Machine-learning estimates, not calculations

alpha-Al₂O₃, In–H complex (In_Al–Hᵢ) by ML-estimated HSE (remark: shallow levels aren't counted) → transition level above valence band (+1/-1) 5.28 eV
cubic Sc2O3 in Ia-3, Br on O's site next to Cl on O's site by surrogate HSE (remark: shallow levels aren't counted) → transition level above valence band (-1/-2) 5.56 eV
HfSiO4 in I41/amd, Ag on Si's site next to a vacancy of Hf by ML-estimated HSE (remark: shallow levels aren't counted) → transition level above valence band (-6/-7) 3.84 eV
wurtzite GaN, Cu–Mg complex (Cu_Ga–Mg_Ga) by ML-estimated HSE (remark: shallow levels aren't counted) → transition level above valence band (-1/-2) 1.12 eV
c-BN, Na–Cu complex (Na_B–Cuᵢ) by ML-HSE (remark: shallow levels aren't counted) → transition level above valence band (0/-1) 2.31 eV
zinc blende AlAs, La–vacancy complex (La_Al–V_Al) by estimated HSE (remark: shallow levels aren't counted) → transition level above valence band (+1/0) 0.14 eV
zircon (ZrSiO₄), Na–Nb complex (Na_Zr–Nb_Si) by ML-HSE (remark: shallow levels aren't counted) → transition level above valence band (-2/-3) 5.62 eV
diamond cubic Si in Fd3̄m, cubic, Ag–Cl complex (Ag_Si–Clᵢ) by surrogate HSE (remark: shallow levels aren't counted) → transition level above valence band (+1/0) 0.38 eV